Estimated by a model fitted to DFT

AlPO4(10-10) (P3_121) on top of Si2N2O(110) (Cmc2_1) was studied in ML-predicted r²SCAN+rVV10, where its interfacial work of separation equals 1.61 J/m^2.